# Predictions of a model fitted to DFT for possibly hypothetical materials (not calculations)

| Compound | Functional | Remark | Predicted band gap energy by the Tauc method [eV] |
|---|---|---|---|
| amorphous zirconium-tellurium-selenium (7 at.% Zr, 4 at.% Te and 89 at.% Se) | ML-r2SCAN with HSE06's shift | a learned potential made the glass; this method failed a lab check | 1.30 |
| amorphous nickel-sulfur (43 at.% Ni and 57 at.% S) | ML-r2SCAN with HSE06's shift | a learned potential made the glass; this method failed a lab check | 2.08 |
| amorphous Hf₁₈.₄Ta₅.₈Ti₄.₅Si₃.₆O₆₇.₆ | ML-r2SCAN with HSE06's shift | a learned potential made the glass; this method failed a lab check | 4.45 |
| amorphous Si71Ti29 oxynitride with 23% N | ML-r2SCAN with HSE06's shift | a learned potential made the glass; this method failed a lab check | 3.79 |
| amorphous titanium-germanium-arsenic-antimony (23 at.% Ti, 24 at.% Ge, 23 at.% As and 30 at.% Sb) | ML-r2SCAN with HSE06's shift | a learned potential made the glass; this method failed a lab check | 1.07 |
| amorphous La₁₉.₃Al₈.₉Ta₅.₆Zr₃.₃O₆₂.₉ | ML-r2SCAN with HSE06's shift | a learned potential made the glass; this method failed a lab check | 5.27 |
| amorphous S21Ba31Te48 | ML-r2SCAN with HSE06's shift | a learned potential made the glass; this method failed a lab check | 1.52 |
| amorphous Y40Ti39Si21 oxide | ML-r2SCAN with HSE06's shift | a learned potential made the glass; this method failed a lab check | 4.45 |